Estimated by a model fitted to DFT

* SiC, Zr_Si–V_Si pair in charge state +2, 4H: surrogate r2SCAN activation energy for migration 5.31 eV